Properties predicted by machine learning for known or invented materials (not first-principles results):

Calculations on the (110) surface plane of MnGa2O6 (Pnnm) with ML-r2SCAN yield a surface energy σ of 0.69 J/m².
Calculations on the (120) surface plane of Zn3In2 (P4/m) with ML-r2SCAN yield a surface energy σ of 0.47 J/m².
With ML-r2SCAN, we obtain for the (0001) surface plane of Rh3YbB2 (P6/mmm) a surface energy σ of 2.29 J/m².
With ML-r²SCAN+rVV10, we obtain for the (010) surface plane of Zn2CaO3 (Imm2) a surface energy σ of 1.06 J/m².